Surrogate-model predictions

surrogate r2SCAN+rVV10 predicts that spinel-type ZnGa2O4(001) covered by Ta(110) (remark: this method failed a lab check: a work of adhesion's change between two substrates) has a work of separation (WoS) of 2.06 J/m².